Please note that all values here are machine-learned estimates of the indicated method's results, not actual calculations or measurements. Some random noise has been added.

The ML-estimated r2SCAN prediction for the work of separation of Nb(110)/TiO2-ended cubic perovskite-type BaTiO3(001) with 4.2 S atoms per square nanometre between film and substrate (remark: not checked against measurements) is about 0.3 J/m².
[ML-estimated r2SCAN+rVV10] The impurity-modified work of separation for In(101) on B-ended VB2(0001) (aluminium diboride structure) with H at 0.43 monolayer coverage between them (remark: this method has passed no lab check, and failed one on pairs that react) is 1.1 J/m².
This section concerns a layer of Sb(0001) on a substrate of baddeleyite-type HfO2(-111) with Al at a coverage of 2.25 ML sandwiched between them (remark: not checked against measurements), whose relaxed separation work (lower of the values for leaving the impurity on the film or on the substrate) in ML-estimated r2SCAN is 0.7 J/m².
ML-estimated r2SCAN relaxed work of separation (cost per unit area of detaching the film, with the impurity on the more favourable face) for Ag(001) deposited over 7.1e14 S atoms per square centimetre on Ga2O3(100) (β-gallia structure) (remark: not checked against measurements): 0.0 J/m2.
Method: ML-estimated r2SCAN+rVV10; property: work of separation after relaxation; structure: CuZn(110) in contact with GaN(10-10) (wurtzite structure) across an interface containing 3.0e14 atoms/cm² of Ti (remark: this method failed its lab check); value: 2.16 J/m2.
Using ML-estimated r2SCAN+rVV10, we find that the impurity-modified work of separation for the Pt(111)/O-ended delafossite-type PtCoO2(0001) interface after the addition of 1/4 ML of S (remark: this method has passed no lab check, and failed one on pairs that react) is about 0.36 J/m2.
The short answer is that the ML-estimated r2SCAN work of separation (relaxed separated slabs minus the joined interface, per unit area, with the impurity on its preferred side) for the Cr(110)/TiO2(100) (rutile structure) boundary decorated with 2.5 Cr atoms per square nanometre (remark: not checked against measurements) is 1.59 J/m².
Entry for the AgMg(110)/ScB2(10-11) (aluminium diboride structure) interface with Zr impurities at 1.2e15 cm⁻² (remark: not checked against measurements): ML-estimated r2SCAN relaxed film-substrate work of separation = about 1.9 J/m².
At the ML-estimated r2SCAN+rVV10 level, the relaxed work of adhesion for Au(001) in contact with scheelite-type CaMoO4(001) across an interface containing 0.92 ML of S (remark: this method failed a lab check: a work of adhesion's change between two substrates) is 0.5 J/m2.
In this work, the relaxed work of separation (cost per unit area of detaching the film, with the impurity on the more favourable face) for the Pt(111)/CaF2(111) (fluorite structure) interface with 9.0 atoms of B per square nanometre (remark: this method failed a lab check: a work of adhesion's change between two substrates) at the ML-estimated r2SCAN+rVV10 level is about 0.82 J/m².
According to ML-estimated r2SCAN+rVV10, the interfacial work of separation (both surfaces relaxed, impurity retained by the one that binds it more strongly) for the Pd(001)/wurtzite-type ZnO(10-10) boundary decorated with O impurities at 6.0e14 cm⁻² (remark: this method failed a lab check: a work of adhesion's change between two substrates) equals 1.3 J/m2.
